Estimates from a network trained on simulations for real and hypothetical materials (not first-principles results)

## amorphous Hf92Al8 oxynitride with 33% N
ML-DFT (r2SCAN) results
remark: a learned potential made the glass
dielectric constant κ (static): 22

## CaGd5AlO11(110) (C2)
ML-DFT (r2SCAN) results
surface formation energy: 1.1 J m⁻²

## orthorhombic P2O5(100)/cubic AlAs(110) interface
ML-r2SCAN+rVV10 with HSE06 band edges results
Ev(P2O5) - Ev(AlAs): -6.1 eV

## ZnHg2WSe5 (Pmm2)
ML-HSE06+D3 results
estimated energy gap: 0.7 eV

## non-crystalline Al0.62Ta0.34B0.04O1.84
ML-r2SCAN+rVV10 results
remark: a learned potential made the glass
modulus of elasticity: 123 GPa

## BaCrF4 (I4/mcm), neutral chromium vacancy (V_Cr), Cr-rich limit
ML-DFT (r2SCAN) results
formation energy E_f: 2.4 eV

## Tl2SeSCl2 (Pmmn)
ML-r2SCAN+rVV10 results
E_form: -0.7 eV per atom

## CaNi4O8 (P6_3/mmc)
ML-r2SCAN+U results
hole eff. mass: 4 m_e

## ZnGa3Co4Ni10 (P4/mmm)
ML-DFT (r2SCAN) results
plasma frequency ωp: 4.6 eV

## K2Cd(N3)4 (C2/m)
ML-DFT (r2SCAN) results
bulk modulus B: 21 GPa

## CsNa2Pb2F9 (Cmc2_1)
ML-DFT (r2SCAN) results
remark: without LO-TO splitting
top zone-centre optical mode: 480 cm^-1

## MgCd2ZnSe4 (I-4), arsenic atom occupying a selenium lattice site (As_Se), in the growth limit that most favours this defect
ML-r2SCAN+rVV10 with HSE06 band edges results
remark: further charges may be stable
defect formation energy at mid-gap: 1.1 eV

## cubic NaF(100)/perovskite CaSnO3(001) interface
ML-r2SCAN+rVV10 results
remark: this method failed a lab check
interfacial work of separation: 0.7 J m⁻²

## Li5Nb4AgO13 (C2/c), at 300 K
ML-DFT (r2SCAN) results
lattice thermal conductivity κ_pure of isotopically pure material: 1.8 W/m·K

## Ge0.9375Sn0.0625/MgS heterostructure (substrate: GaAs(110))
ML-HSE06+SOC results
remark: this method failed a lab check
Ec(MgS) - Ec(Ge0.9375Sn0.0625): 0.6 eV

## non-crystalline Zn0.4Sn0.24Zr0.19Hf0.17O1.6
ML-r2SCAN+rVV10 results
remark: a learned potential made the glass
modulus of elasticity: 121 GPa

## PtSiSeS2 (C2/m), at 300 K
ML-r2SCAN+rVV10 results
lattice thermal conductivity κ_pure of isotopically pure material: 18 W/m·K

## non-crystalline Si0.45B0.34Al0.21O1.725
ML-r2SCAN with HSE06's shift results
remark: a learned potential made the glass; this method failed a lab check
estimated Eg (Tauc): 7.3 eV

## a-Ni0.7Nb0.24B0.06
ML-DFT (r2SCAN) results
remark: a learned potential made the glass
formation energy E_f: -0.1 eV per atom

## In(101)/monolayer GeSe
ML-r2SCAN+rVV10 with HSE06 band edges results
remark: this method failed a lab check
Schottky barrier Φn: 0.7 eV

## I-42m Ag2BaGeS4(110) on Pnma SrV2O6(100)
ML-r2SCAN+rVV10 results
remark: this method failed a lab check
interfacial work of separation: 0.5 J m⁻²

## La3Mg4Pt4 (Immm)
ML-DFT (r2SCAN) results
E_form: -0.9 eV per atom

## CaAu2CoZr (C2/m)
ML-DFT (r2SCAN) results
plasma frequency ωp: 2.5 eV

## RbTlCd10Br16Cl6 (P312)
ML-hybrid DFT (HSE06) results
estimated energy gap: 3.4 eV

## BaZnCu4O6 (F222)
ML-r2SCAN+U and HSE06 results
static εr: 12

## molybdenum (Mo) (Im-3m), dilute Zn solute
ML-DFT (r2SCAN) results
heat of solution ΔH_sol from the pure element: 0.5 eV

## R-3m Sb2Te3(0001) on C2/m ZnV2O6(001)
ML-r2SCAN+rVV10 with HSE06 band edges results
Ev(Sb2Te3) - Ev(ZnV2O6): 2.5 eV

## F-terminated diamond(110) contacted by CoIn2
ML-DFT (r2SCAN) results
specific interface energy γi: -4.4 J m⁻²

## R-3m RbSmO2(10-14) on Fm-3m NiSi2(111), fit 2
ML-r2SCAN+rVV10 results
remark: this method failed a lab check
interfacial work of separation: 1.3 J m⁻²

## Sr5Ca2AlInSn2Se12(001) (P2_1)
ML-r2SCAN+rVV10 results
surface formation energy: 0.5 J m⁻²

## non-crystalline Si0.65Al0.19Y0.16O1.825
ML-r2SCAN+rVV10 results
remark: a learned potential made the glass
mass density: 2.9 g/cc

## Cs4PdP2S8(011) (C2)
ML-r2SCAN+rVV10 results
surface formation energy: 0.2 J m⁻²